Formula  Space group  Case  Theory  Surface energy [J m-2]
Eu3AlCo  Pm-3m  (211) surface  ML-r²SCAN  0.70
MnZn4O5  Pnnm  (510) surface  ML-r²SCAN  1.02
BaLu2O4  Cmcm  (111) surface  ML-r²SCAN  1.01
Zr6Hg6C5  P-3m1  (10-14) surface  ML-r²SCAN  1.23